{"formula": "monoclinic FeNbO2F4", "sg": "C2, #5", "xc": "ML-r2SCAN+U", "hole eff. mass [mₑ]": 5}
{"formula": "rhombohedral RbNi2Se3", "sg": "R-3m, #166", "xc": "ML-r2SCAN+rVV10", "hole eff. mass [mₑ]": 2.2}
{"formula": "monoclinic ordered MgBe3S1.5Se2.5", "sg": "Pm, #6", "xc": "ML-r2SCAN+rVV10, without spin-orbit coupling, averaged at 300 K, over all directions", "average hole effective mass [mₑ]": 0.8}
{"formula": "MgFeBO4 warwickite", "xc": "ML-DFT (r2SCAN)", "hole eff. mass [mₑ]": 4}
{"formula": "Y4Se7S", "sg": "P1", "xc": "ML-DFT (r2SCAN)", "hole eff. mass [mₑ]": 0.28}
{"formula": "orthorhombic Ga3Te3I", "sg": "Pnma, #62", "case": "carriers: both", "xc": "ML-HSE06 with spin-orbit coupling where it matters, averaged at 300 K", "direction-averaged hole mass from HSE06 [mₑ]": 0.8}
{"formula": "triclinic LiCs2(BF4)F2", "sg": "P1, #1", "xc": "ML-DFT (r2SCAN)", "hole eff. mass [mₑ]": 24}
{"formula": "monoclinic Sr8O7(O2)", "sg": "C2/c, #15", "xc": "ML-r2SCAN, averaged at 300 K, over all directions", "average hole effective mass [mₑ]": 3.1}
{"formula": "monoclinic Cs2UNp2S6", "sg": "C2/m, #12", "xc": "ML-r2SCAN+rVV10", "hole eff. mass [mₑ]": 5}
{"formula": "triclinic LiGa12Si2BO21", "sg": "P-1, #2", "xc": "ML-DFT (r2SCAN)", "hole eff. mass [mₑ]": 7}
{"formula": "triclinic C7H5FeN5O3", "sg": "P-1, #2", "xc": "ML-r2SCAN+rVV10", "hole eff. mass [mₑ]": 12}
{"formula": "CdZnOSe", "sg": "Cmc21", "xc": "ML-DFT (r2SCAN)", "hole eff. mass [mₑ]": 0.8}
{"formula": "rhombohedral Th3PN3", "sg": "R-3, #148", "xc": "ML-DFT (r2SCAN)", "hole eff. mass [mₑ]": 1.6}
{"formula": "orthorhombic Zn2TiO4", "sg": "Pnma, #62", "xc": "ML-DFT (r2SCAN)", "hole eff. mass [mₑ]": 2.7}
{"formula": "BaTeO3", "sg": "Pnma", "xc": "ML-DFT (r2SCAN)", "hole eff. mass [mₑ]": 2.7}
{"formula": "LaMnF5", "sg": "C2/c", "xc": "ML-r2SCAN+U", "hole eff. mass [mₑ]": 15}